Surrogate-model predictions

Calculations on a complex of a Be dopant on an In site and Ni at an interstitial site in c-indium sesquioxide with ML-HSE06 hybrid DFT yield an association energy (positive = bound) for (Be(In)-Ni(i))^{+1} from Be(In)^{-1} + Ni(i)^{+2} of 1.93 eV.
With ML-HSE06 hybrid DFT, we obtain for a complex of a Sr dopant on a Ga site and a W dopant on a Ga site in β-gallia in C2/m an association energy (positive = bound) for (Sr(Ga)-W(Ga))^{+2} from Sr(Ga)^{-1} + W(Ga)^{+3} of 1.28 eV.
Calculations on a complex of a Ca dopant on a Hf site and a Cd dopant on a Hf site in monoclinic hafnium dioxide with ML-estimated HSE06 hybrid DFT yield an association energy (positive = bound) for (Ca(Hf)-Cd(Hf))^{-1} from Ca(Hf)^{0} + Cd(Hf)^{-1} of 1.04 eV.
Calculations on a complex of Be at a substitutional site and Cl at an interstitial site in diamond cubic elemental silicon in Fd-3m with ML-predicted HSE06 hybrid DFT yield an association energy (positive = bound) for neutral pair from neutral constituents of 2.62 eV.
Calculations on a complex of Al at a substitutional site and In at a substitutional site in germanium-I with ML-predicted HSE06 hybrid DFT yield an association energy (positive = bound) for Fermi level at the valence band maximum of -0.12 eV.
With ML-HSE06 hybrid DFT, we obtain for a complex of a Mg dopant on an Al site and a S dopant on an O site in theta-aluminium oxide in C2/m an association energy (positive = bound) for (Mg(Al)-S(O))^{+2} from Mg(Al)^{0} + S(O)^{+2} of 1.89 eV.
With ML-estimated HSE06 hybrid DFT, we obtain for a complex of an I dopant on a N site and a Sc dopant on an Al site in wurtzite aluminium nitride in P63mc an association energy (positive = bound) for (I(N)-Sc(Al))^{0} from I(N)^{0} + Sc(Al)^{0} of 0.5 eV.
With surrogate HSE06 hybrid DFT, we obtain for S on O's site next to Y on Hf's site in HfSiO4 in I41/amd an association energy (positive = bound) for neutral pair from neutral constituents of 1.7 eV.
With ML-predicted HSE06 hybrid DFT, we obtain for Re on Ga's site next to Si on N's site in wurtzite GaN in P63mc an association energy (positive = bound) for (Re(Ga)-Si(N))^{+3} from Re(Ga)^{+2} + Si(N)^{+1} of 0.8 eV.
Calculations on a complex of Mg at a substitutional site and Na at an interstitial site in diamond (carbon) with estimated HSE06 hybrid DFT yield an association energy (positive = bound) for (Mg(C)-Na(i))^{-1} from Mg(C)^{-2} + Na(i)^{+1} of 3.44 eV.
With surrogate HSE06 hybrid DFT, we obtain for a complex of a P dopant on an As site and a Re dopant on a Ga site in ZB gallium monoarsenide an association energy (positive = bound) for (P(As)-Re(Ga))^{+1} from P(As)^{0} + Re(Ga)^{+1} of 0.12 eV.
Calculations on a complex of an In dopant on a Zr site and a Mg dopant on a Hf site in ordered Hf0.5Zr0.5O2 in Pc (atomically ordered alloy) with surrogate HSE06 hybrid DFT yield an association energy (positive = bound) for (In(Zr)-Mg(Hf))^{0} from In(Zr)^{-1} + Mg(Hf)^{+1} of 0.87 eV.
Calculations on Ca on Ti's site next to interstitial N in rutile TiO2 in P42/mnm with ML-HSE06 hybrid DFT yield an association energy (positive = bound) for (Ca(Ti)-N(i))^{-1} from Ca(Ti)^{-2} + N(i)^{+1} of 0.38 eV.
Calculations on a complex of a Sc dopant on a C site and vanadium at an interstitial site in 3C-carborundum in F-43m with estimated HSE06 hybrid DFT yield an association energy (positive = bound) for (Sc(C)-vanadium(i))^{+2} from Sc(C)^{0} + vanadium(i)^{+2} of 1.94 eV.
With ML-HSE06 hybrid DFT, we obtain for a complex of a Ca dopant on a Zn site and a W dopant on a Ga site in indium gallium zinc oxide (InGaZnO4) in P2/m (atomically ordered alloy) an association energy (positive = bound) for Fermi level in the middle of the gap of 0.12 eV.
With ML-HSE06 hybrid DFT, we obtain for a complex of a Li dopant on a Zn site and a Ti dopant on a Zn site in zincite (zinc monoxide) an association energy (positive = bound) for Fermi level in the middle of the gap of 1.12 eV.
Calculations on a complex of a Mo dopant on a Sc site and an O-site vacancy in bixbyite scandium(III) oxide with estimated HSE06 hybrid DFT yield an association energy (positive = bound) for (Mo(Sc)-V(O))^{-1} from Mo(Sc)^{-1} + V(O)^{0} of 1.3 eV.
Calculations on Ti on W's site next to interstitial Ni in 2H-WS2 in P63/mmc with surrogate HSE06 hybrid DFT yield an association energy (positive = bound) for neutral pair from neutral constituents of 1.43 eV.
Calculations on a complex of a Ge dopant on a Mg site and a N dopant on an O site in periclase (magnesium monoxide) with ML-HSE06 hybrid DFT yield an association energy (positive = bound) for (Ge(Mg)-N(O))^{+2} from Ge(Mg)^{+2} + N(O)^{0} of 0.6 eV.
Calculations on a complex of a Mo dopant on a B site and an O dopant on a N site in boron nitride (BN) in F-43m with ML-estimated HSE06 hybrid DFT yield an association energy (positive = bound) for (Mo(B)-O(N))^{+2} from Mo(B)^{+1} + O(N)^{+1} of -0.24 eV.
With surrogate HSE06 hybrid DFT, we obtain for a complex of a Mg dopant on a Si site and Li at an interstitial site in beta-trisilicon tetranitride an association energy (positive = bound) for (Mg(Si)-Li(i))^{-3} from Mg(Si)^{-2} + Li(i)^{-1} of -0.41 eV.
Calculations on La on Zr's site next to Mg on Zr's site in ZrSiO4 in I41/amd with ML-HSE06 hybrid DFT yield an association energy (positive = bound) for (La(Zr)-Mg(Zr))^{0} from La(Zr)^{0} + Mg(Zr)^{0} of 0.86 eV.
Calculations on a complex of a Ga dopant on a Ge site and a Mn dopant on a Ge site in rutile germanium oxide with ML-HSE06 hybrid DFT yield an association energy (positive = bound) for (Ga(Ge)-Mn(Ge))^{0} from Ga(Ge)^{-1} + Mn(Ge)^{+1} of 0.58 eV.
With estimated HSE06 hybrid DFT, we obtain for a complex of a Ga dopant on a F site and a Si dopant on a Ca site in calcium difluoride (CaF2) in Fm-3m an association energy (positive = bound) for neutral pair from neutral constituents of 3.21 eV.